Surrogate-model predictions

crystal & functional & remark & W$_{sep}$ [J m-2] \\
\hline
Ni(111)/V$_2$C(110) interface & ML-predicted r2SCAN+rVV10 & this method has passed no lab check, and failed one on pairs that react & 4.24 \\
LiZn(111)/Ag(111) & ML-predicted r2SCAN+rVV10 & - & 1.48 \\
Mg(10$\bar{1}$1)/cubic La(100) & ML-predicted r2SCAN+rVV10 & - & 1.52 \\
RuAl(110) on CaZrO3(001) (orthorhombic perovskite structure) & ML-predicted r2SCAN+rVV10 & this method failed a lab check: a work of adhesion's change between two substrates & 1.49 \\
ZrH$_2$(112)/Cu$_{15}$Si$_4$(110) & ML-predicted r2SCAN+rVV10 & - & 3.15 \\
Pm-3m BaMoO3(100) on Pnma IrSi(011) & ML-predicted r2SCAN+rVV10 & - & 2.19 \\
HoTl(100)/YPt$_2$(110) & ML-predicted r2SCAN+rVV10 & - & 3.7 \\
R-3m Bi4Se3(0001) on Cmcm HfGe2(010) & ML-predicted r2SCAN+rVV10 & - & 1.1 \\